Q: What does ML-DFT (r2SCAN) give for VSbIrO6 (P42nm, no. 102)?
A: The electron band mass is 4 m0.

Q: What does ML-DFT (r2SCAN) give for Cs4KNa7As4S16 (P21/m, no. 11)?
A: The electron band mass is 1.1 m0.

Q: What does ML-DFT (r2SCAN) give for MgSiAsP (Cc)?
A: The electron band mass is 0.3 m0.

Q: What does ML-r²SCAN+U give for Rb2CuF6 (I4/mmm)?
A: The electron band mass is 8 m0.

Task: estimate the ML-r²SCAN+rVV10, without spin-orbit coupling, over all directions result for ZnB2S4 (I-4, no. 82).
Answer: electron band mass 0.5 m0

Q: What does ML-r²SCAN+rVV10 give for Be2Ga2Se5 (P-3m1)?
A: The electron band mass is 0.19 m0.

Task: estimate the ML-DFT (r2SCAN) result for RbNdP4O12 (C2/c, no. 15).
Answer: electron band mass 0.5 m0

Q: What does ML-r²SCAN+rVV10 give for ordered La2Se0.5S2.5 (C2/m, no. 12)?
A: The electron band mass is 0.5 m0.

Q: What does ML-DFT (r2SCAN) give for Na2PuMo2O10 (P-1, no. 2)?
A: The electron band mass is 21 m0.

Task: estimate the ML-DFT (r2SCAN) result for Ge3B6Se3N10 (P-1, no. 2).
Answer: electron band mass 0.6 m0

Q: What does ML-DFT (r2SCAN) give for Cd2AuGaS4 (I-42m, no. 121)?
A: The electron band mass is 0.13 m0.

Task: estimate the ML-r²SCAN+U+rVV10 result for Fr6Mo2Se3I18Cl6 (P21, no. 4).
Answer: electron band mass 3 m0

Q: What does ML-r²SCAN+rVV10 give for Sr2OSe (R3m, no. 160)?
A: The electron band mass is 0.4 m0.

Task: estimate the ML-DFT (r2SCAN) result for BaSr2TeO6 (P21/c, no. 14).
Answer: electron band mass 0.5 m0

Task: estimate the ML-r²SCAN+rVV10 result for SnSiO2F4 (Cmme, no. 67).
Answer: electron band mass 0.6 m0

Q: What does ML-r²SCAN+rVV10 give for C14H12INTe (P-1)?
A: The electron band mass is 4 m0.

Q: What does ML-r²SCAN+rVV10 give for SnSbKSe (R3m, no. 160)?
A: The electron band mass is 0.23 m0.

Task: estimate the ML-DFT (r2SCAN) result for ordered Ba0.75Ca0.25O (Cmmm, no. 65).
Answer: electron band mass 0.6 m0

Q: What does ML-r²SCAN+rVV10 give for Na4TiBr5 (C2/m, no. 12)?
A: The electron band mass is 5 m0.

Q: What does ML-r²SCAN+rVV10 give for SrY2HfSe6 (C2/m, no. 12)?
A: The electron band mass is 0.7 m0.

Q: What does ML-DFT (r2SCAN) give for Mg2HgTe3 (Cmc21, no. 36)?
A: The electron band mass is 0.17 m0.

Task: estimate the ML-r²SCAN+rVV10 result for C17H15ClO2Se (P-1, no. 2).
Answer: electron band mass 6 m0

Q: What does ML-r²SCAN+rVV10 give for Ba2In6As5P (Pnma, no. 62)?
A: The electron band mass is 0.20 m0.

Q: What does ML-DFT (r2SCAN) give for Sc6Ti3MoO18 (P-43n)?
A: The electron band mass is 7 m0.